# Machine-learning estimates for known or invented materials (not first-principles results)

We ran ML-r2SCAN+rVV10 on CaSrTePo (R3m, #160) and found that its hole mass is 0.6 m_e.
We ran ML-DFT (r2SCAN) on the (001) surface of Sc3Zr2Co4Cu6Al5 (I-4m2) and found that its work function is 4.0 eV.
When crystalline TiVN₂ on top of Al₂O₃ is calculated with ML-DFT (r2SCAN) (remark: a learned potential made the glass), the unrelaxed work of separation is 1.2 J/m².
We ran ML-DFT (r2SCAN) on LiCd₃ (P6₃/mmc, #194) and found that its phonon-limited resistivity at 300 K is 8 μΩ cm.
We ran ML-DFT (r2SCAN) on the Mo–Sn antisite pair in SrSnV₂MoO₁₁ (Cc, #9) (charge: 0) and found that its energy to exchange two nearby atoms is 1.8 eV.
We ran ML-DFT (r2SCAN) on a Mg₃ScGa₂Si₂(0001) slab (P6₃/mmc, #194) and found that its work function is 3.3 eV.
We ran ML-r2SCAN+rVV10 with HSE06 band edges on an Al(111) contact to single-layer WSSe (Se side down) (remark: this method failed a lab check) and found that its electron barrier is 0.9 eV.
When Ni₄Ir (I4/m, #87) is calculated with ML-DFT (r2SCAN), the plasma frequency is 5.1 eV.
We ran ML-r2SCAN+rVV10 on non-crystalline Ga₂₄Te₆₀Se₁₆ (remark: a learned potential made the glass) and found that its density is 5.3 g/cm³.
When non-crystalline Al₀.₄₁Si₀.₃₄Ta₀.₁₅Y₀.₁O₁.₃₂₄N₀.₃₃₁ is calculated with ML-DFT (r2SCAN) (remark: a learned potential made the glass), the predicted gap with tail states is 3.2 eV.
We ran an ML model of the study of adsorption in HSE06 (starting from r2SCAN's structures) on a Bi₄GeSe₆S(101̄3) slab (P3̄m1, #164) and found that its adsorption energy of H2O by HSE06 is -0.3 eV.
We ran ML-hybrid DFT (HSE06) on K₅TiWO₂F₁₁ (Cm, #8) and found that its electronic permittivity is 2.1.
When a Li₂CdCl₄(110) slab (P4₁22, #91) is calculated with ML-r2SCAN+rVV10, the ionization energy is 7.6 eV.
When Pb3SnO8 (P-1) is calculated with ML-r2SCAN+rVV10, the shear modulus is 51 GPa.
When PdCoO₂(011̄2) (delafossite type) covered by Mg(0001) is calculated with ML-r2SCAN+rVV10 (remark: this method failed a lab check), the work of separation is 2.8 J/m².
When CaF₂(111) (fluorite type) covered by Cd(0001) is calculated with ML-r2SCAN+rVV10 with HSE06 band edges, the electron barrier is 3.5 eV.